Estimated by a model fitted to DFT

{"compound": "zinc-blende GaP", "system": "substitutional As on the P sublattice diffusing with a P vacancy [+1]", "method": "ML-predicted r2SCAN", "energy barrier for diffusion (excluding formation) [eV]": 2.78}
{"compound": "LaAlO3", "space_group": "R-3c", "system": "interstitial manganese diffusion, rhombohedral, charge +3", "method": "ML-estimated HSE06", "migration enthalpy [eV]": 1.53}